# Output of a DFT surrogate for materials that may not exist

compound  space group  theory  ZPE [meV per atom]
CSiO₄  I4₁/a, No. 88  ML-r2SCAN meta-GGA  120